Estimates for ideal, clean interfaces

Task: estimate the ML-predicted r2SCAN+rVV10 result for a film of YbIn(111) on silver(111).
Answer: work of separation 1.9 J m⁻²

Q: What does ML-predicted r2SCAN+rVV10 give for Pm-3m HfIr3(111) on Fm-3m Al(110)?
A: The work of separation is 4 J m⁻².

Task: estimate the ML-predicted r2SCAN+rVV10 result for a film of chromium dioxide (110) on CuScS2(11-20) (remark: this method failed a lab check: work of separation).
Answer: work of separation 1.6 J m⁻²

Task: estimate the ML-predicted r2SCAN+rVV10 result for P-3m1 Ag2F(10-10) on P42/mnm GeO2(100) (remark: this method failed a lab check: work of separation).
Answer: work of separation 0.7 J m⁻²

Q: What does ML-predicted r2SCAN+rVV10 give for P63/mmc Zr(0001) on Fm-3m YH2(111)?
A: The work of separation is 2.2 J m⁻².

Q: What does ML-predicted r2SCAN+rVV10 give for a film of diplatinum silicide (100) on YbIn(100)?
A: The work of separation is 3.1 J m⁻².

Task: estimate the ML-predicted r2SCAN+rVV10 result for a film of hexagonal carbon(0001) on Cu2SnTe3(101).
Answer: work of separation 0.2 J m⁻²

Task: estimate the ML-predicted r2SCAN+rVV10 result for a film of NbGa3(001) on bismuth dioxide (100) (remark: this method failed a lab check: work of separation).
Answer: work of separation 2.6 J m⁻²

Task: estimate the ML-predicted r2SCAN+rVV10 result for titanium aluminide (101)/nickel germanide (011) (remark: this method has passed no lab check, and failed one on pairs that react).
Answer: work of separation 2.6 J m⁻²

Q: What does ML-predicted r2SCAN+rVV10 give for Pm-3m MgPd(110) on Pm-3m NbIr3(100)?
A: The work of separation is 3.6 J m⁻².

Task: estimate the ML-predicted r2SCAN+rVV10 result for P6/mmm LaGa2(10-12) on Cmcm FeAl6(100).
Answer: work of separation 2 J m⁻²

Task: estimate the ML-predicted r2SCAN+rVV10 result for a film of bismuth(01-12) on silver indium telluride (001) (remark: this method failed a lab check: work of separation).
Answer: work of separation 0.5 J m⁻²